crystal & symmetry & functional & Poisson ratio \\
\hline
Cu1 Pt1 Zr2 & Amm2 & ML-r²SCAN & 0.38 \\
Nb1 Rh2 V1 & Amm2 & ML-r²SCAN & 0.34 \\
C₁₀H₉BrFNO₂ & P2₁ & ML-r²SCAN+rVV10 & 0.31 \\
Li2 Mg1 Se4 Sn1 & P-42m & ML-r²SCAN & 0.32 \\